Formula, Method, Unrelaxed work of separation [J/m²]
monolayer ZrS2 on NiAl(110), ML-r2SCAN+rVV10, 0.9
monolayer h-BN on IrO2(110), ML-r2SCAN+rVV10, 0.7
monolayer Bi2Te3 on Y(0001), ML-r2SCAN+rVV10, 3.5
monolayer SnSe2 on Sn(100), ML-r2SCAN+rVV10, 0.7